Machine-learning estimates for known or invented materials (not first-principles results):

1. C15H16N2O4 (space group P-1), O vacancy, in the growth that favours it most: ML-r2SCAN with HSE06 band edges (remark: further charges may be stable) energy of defect formation with the Fermi level at the gap centre 0.45 eV
2. Fm-3m barium fluoride (111)/Fd-3m carbon(110), fit 2: ML-r2SCAN+rVV10 with HSE06 band edges VBM of BaF2 relative to C -2.85 eV
3. Sc2WB6 (space group P63/mmc): ML-r²SCAN plasma frequency ω_p 3.16 eV
4. a-Si0.59Al0.3Ge0.11O1.85: ML-r2SCAN+rVV10 (remark: a learned potential made the glass) elastic modulus (E) 73 GPa